Estimated by a model fitted to DFT

ML-predicted HSE06 hybrid DFT run on m-HfO2, (F_O–B_Hf) defect complex (remark: shallow levels aren't counted) finished: transition level above valence band (+2/+1) = 0.44 eV